Calculated results with some random noise added

{"formula": "hafnon (hafnium silicate)", "case": "Ti_Hf–v_Hf pair", "xc": "approximate DFT-HSE06", "binding energy (positive if they attract) (Ti_Hf(0) + v_Hf(-2) → Ti_Hf–v_Hf(-2)) [eV]": 0.83}
{"formula": "fluorite calcium fluoride", "case": "O_F–F_i pair", "xc": "approximate DFT-HSE06", "remark": "O_F–F_i(+2) has rearranged away from the named sites; O_F–F_i(+1) has rearranged away from the named sites", "transition level above valence band (+2/+1) [eV]": 0.53}
{"formula": "CoSi2 (cobalt disilicide)", "sg": "Fm-3m, no. 225", "case": "diffusion of the Pt_Co-v_Co complex, fluorite-type", "xc": "approximate DFT-r2SCAN", "migration barrier (in all three dimensions) [eV]": 3.19}
{"formula": "α-Al2O3", "sg": "R-3c", "case": "Ca on Al's site next to a vacancy of Al", "xc": "approximate DFT-HSE06", "remark": "Ca_Al–v_Al(0) can rearrange into a lower defect; Ca_Al–v_Al(-1) can rearrange into a lower defect; Ca_Al–v_Al can rearrange into a lower defect", "transition level below conduction band (0/-1) [eV]": 6.84}
{"formula": "HfO2 (hafnium oxide)", "sg": "Pca21, no. 29", "case": "Mg_Hf–N_O pair", "xc": "approximate DFT-HSE06", "remark": "Mg_Hf–N_O(-1) has rearranged away from the named sites; the host may rearrange around Mg_Hf–N_O(-1)", "transition level above valence band (-1/-3) [eV]": 2.78}
{"formula": "2H-tungsten disulfide", "sg": "P63/mmc, no. 194", "case": "Cl_S–Cl_S pair", "xc": "approximate DFT-HSE06", "binding energy (positive if they attract) (Cl_S(0) + Cl_S(0) + e⁻ → Cl_S–Cl_S(-1)) [eV]": 0.19}
{"formula": "SiC (silicon carbide)", "sg": "P63mc, no. 186", "case": "diffusion of the Sn_Si-v_Si complex, 4H, charge state 0, unpaired electrons: 2", "xc": "approximate DFT-r2SCAN", "migration barrier (within the (0 0 1) plane) [eV]": 5.41}
{"formula": "diamond cubic silicon", "case": "Sb_Si–Te_Si pair", "xc": "approximate DFT-HSE06", "transition level above valence band (+2/+1) [eV]": 0.46}
{"formula": "Sc2O3 (scandium oxide)", "sg": "Ia-3, no. 206", "case": "Ru_i migration, bixbyite, charge state +2", "xc": "approximate DFT-HSE06", "remark": "At the highest saddle the closed shell isn't the lowest electronic state; If the spin changes on the way, to 2 unpaired electrons, the barrier in r2SCAN could be as low as 3.01 eV; If the spin changes on the way, to 2 unpaired electrons, the barrier in HSE06 could be as low as 3.08 eV", "migration barrier (in all three dimensions) [eV]": 3.27}
{"formula": "2H-molybdenum disulfide", "sg": "P63/mmc, no. 194", "case": "v_S–v_S pair", "xc": "approximate DFT-HSE06", "binding energy (positive if they attract) (v_S(-1) + v_S(0) → v_S–v_S(-1)) [eV]": 0.18}
{"formula": "monoclinic gallium oxide", "case": "Si_Ga–H_i pair", "xc": "approximate DFT-HSE06", "binding energy (positive if they attract) (Si_Ga(+1) + H_i(+1) → Si_Ga–H_i(+2)) [eV]": 0.03}
{"formula": "sinoite (disilicon dinitride oxide)", "case": "F_O–N_O pair", "xc": "approximate DFT-HSE06", "remark": "the host may rearrange around F_O(0)", "binding energy (positive if they attract) (between neutral defects) [eV]": 3.33}
{"formula": "alpha-quartz silica", "case": "Sn_Si–F_i pair", "xc": "approximate DFT-HSE06", "remark": "Sn_Si–F_i can rearrange into a lower defect; F_i can rearrange into a lower defect", "binding energy (positive if they attract) (Fermi level at the conduction band's bottom) [eV]": -0.07}
{"formula": "zinc-blende Si0.5Ge0.5", "case": "B_Ge–v_Ge pair, ordered alloy", "xc": "approximate DFT-HSE06", "remark": "B_Ge–v_Ge(+1) can rearrange into a lower defect; B_Ge–v_Ge(0) can rearrange into a lower defect; at or just beyond a band edge in HSE06", "transition level above valence band (+1/0) [eV]": 0.09}
{"formula": "bixbyite yttrium oxide", "case": "Hf_Y–Si_Y pair", "xc": "approximate DFT-HSE06", "binding energy (positive if they attract) (Hf_Y(0) + Si_Y(-1) → Hf_Y–Si_Y(-1)) [eV]": 0.34}
{"formula": "InGaZnO4 (IGZO)", "sg": "P2/m, no. 10", "case": "Ga_Zn–v_O pair, ordered alloy", "xc": "approximate DFT-HSE06", "binding energy (positive if they attract) (between neutral defects) [eV]": -0.05}